| formula | functional | remark | result |
|---|---|---|---|
| cubic K₃OI(100) on top of orthorhombic ZrO₂(110), coincidence cell 3 | ML-r2SCAN+rVV10 with HSE06 band edges | - | valence band offset of K₃OI with respect to ZrO₂ 1.13 eV |
| cubic KI(100) on top of orthorhombic Ca₂Ge(001) | ML-r2SCAN+rVV10 with HSE06 band edges | - | valence band offset of KI with respect to Ca₂Ge -4.14 eV |
| orthorhombic PbZrO₃(001) on top of orthorhombic GeSe(100) | ML-r2SCAN+rVV10 with HSE06 band edges | - | valence band offset of PbZrO₃ with respect to GeSe -1.98 eV |
| cubic PbTe(100) on top of cubic GaSb(110) | ML-r2SCAN+rVV10 with HSE06 band edges | - | valence band offset of PbTe with respect to GaSb -0.63 eV |
| P2/c InTaO4(010) on Fd-3m Si(100), fit 2 | ML-r2SCAN+rVV10 with HSE06 band edges | - | valence band offset of InTaO₄ with respect to Si -3.67 eV |
| tetragonal Mg₂NF(001) on top of monoclinic TiS₃(001) | ML-r2SCAN+rVV10 with HSE06 band edges | - | valence band offset of Mg₂NF with respect to TiS₃ 0.12 eV |
| Fm-3m MgSe(100) on P63/mmc InGaO3(0001) | ML-r2SCAN+rVV10 with HSE06 band edges | - | valence band offset of MgSe with respect to InGaO₃ 2.49 eV |
| cubic PbF₂(111) on top of SnSe(100) [Pnma] | ML-r2SCAN+rVV10 with HSE06 band edges | - | valence band offset of PbF₂ with respect to SnSe -2.90 eV |
| hexagonal MoTe₂(0001) on top of ScSb(111)B [F-43m] | ML-r2SCAN+rVV10 with HSE06 band edges | - | valence band offset of MoTe₂ with respect to ScSb -0.44 eV |
| trigonal La₂O₂S(0001) on top of cubic MgAl₂O₄(111) | ML-r2SCAN+rVV10 with HSE06 band edges | - | valence band offset of La₂O₂S with respect to MgAl₂O₄ 1.04 eV |
| cubic GeTe(100) on top of tetragonal ZnGa₂S₄(100) | ML-r2SCAN+rVV10 with HSE06 band edges | - | valence band offset of GeTe with respect to ZnGa₂S₄ 2.93 eV |
| trigonal BeF₂(10-10) on top of orthorhombic GdAlO₃(100) | ML-r2SCAN+rVV10 with HSE06 band edges | 4f levels left out | valence band offset of BeF₂ with respect to GdAlO₃ -3.36 eV |